Machine-learning estimates for materials that may not exist (not first-principles results)

Al5AgTe8Se [C2] | ML-r2SCAN+rVV10 (remark: without LO-TO splitting) | highest Γ-point phonon frequency: 354 cm⁻¹
ordered ZrCl0.5Br2.5 [Amm2] | ML-r2SCAN+rVV10 | electron effective mass m*: 1.58 m_0
In0.6875Ga0.3125As/In0.1875Al0.8125Sb on InAs0.25Sb0.75(001) | ML-HSE06+SOC (remark: this method failed a lab check) | valence band lineup (In0.6875Ga0.3125As measured from In0.1875Al0.8125Sb): 0.09 eV
ScTi2Pt9 [P4/mmm] | ML-r2SCAN | formation enthalpy: -1.01 eV/atom
Fe (110)–ScPO4 (100) interface | ML-r2SCAN+rVV10 (remark: this method failed a lab check) | ideal work of separation: 0.97 J m⁻²
Cs2BiAuH6 [Fm-3m] | ML-HSEsol | predicted bandgap energy: 1.78 eV
CsAcMnIO8 [P-1] | ML-r2SCAN | formation enthalpy: -1.75 eV/atom
CsRb6Th4TlS12 [P2_1/c] | ML-r2SCAN+rVV10 | effective mass of a hole (m*h): 1.78 m_0
PtIn2 (111) [Fm-3m]/HfS3 (001) [P2_1/m] | ML-r2SCAN+rVV10 with HSE06 band edges (remark: this method failed a lab check) | Schottky barrier height for electrons: 0.25 eV
Sc4CoPt3 [P4/mmm], (110) surface | ML-r2SCAN | surface formation energy: 1.47 J m⁻²
Zn2Ga4Sc6Te15 [P31m] | ML-r2SCAN+rVV10 | formation enthalpy: -0.97 eV/atom
dysprosium(III) oxide (Dy2O3) [C2/m], Y(Dy), in the growth that favours it most | ML-r2SCAN with HSE06 band edges (remark: further charges may be stable) | formation energy (EF = Eg/2): 0.09 eV